Task: estimate the ML model of a dielectric-dependent hybrid + spin-orbit coupling result for the KTaO$_3$/SrHfO$_3$ interface, strained to BiInO$_3$ (001) (remark: this method failed a lab check).
Answer: conduction-band offset (SrHfO$_3$ minus KTaO$_3$) 2.4 eV

Task: estimate the ML-PBEsol result for Hf2Hg2GeBi2As4 [P-4m2].
Answer: bulk modulus 69 GPa

Q: What does ML-r2SCAN give for As2 Be2 Sr1 [P-3m1] (at 300 kelvin)?
A: The isotopically pure κ$_{ph}$ is 19 W m-1 K-1.

Q: What does ML-r2SCAN+rVV10 give for the ML MoSSe (Se side down)/Ru (11-20) interface?
A: The rigid work of separation is 1.7 J/m2.